L21 LaCu₂In was studied in ML-DFT (r2SCAN), where its shear modulus of elasticity equals 25.7 GPa. trigonal Nb₇GaB₁₀Pt₉ (space group P321) was studied in ML-DFT (r2SCAN), where its shear modulus of elasticity equals 96 GPa. Within ML-DFT (r2SCAN), monoclinic Ba₃Ho₂V₂TeS₁₀ (space group C2) is found to have a shear modulus of elasticity of 17.4 GPa. Within ML-DFT (r2SCAN), rhombohedral Ag₁₂GaAl₆ (space group R3̄) is found to have a shear modulus of elasticity of 32.0 GPa. tetragonal Hf₃S₂ (space group I4/mmm) was studied in ML-r2SCAN+rVV10, where its shear modulus of elasticity equals 67 GPa. Within ML-DFT (r2SCAN), hexagonal Li₉Sn₃SbAu₃ (space group P6₃/mmc) is found to have a shear modulus of elasticity of 28.2 GPa. monoclinic VMo₃C₂ (space group Pc) was studied in ML-DFT (r2SCAN), where its shear modulus of elasticity equals 145 GPa. triclinic Y₈Mg₂InGaNi₄ (space group P1) was studied in ML-DFT (r2SCAN), where its shear modulus of elasticity equals 26.4 GPa.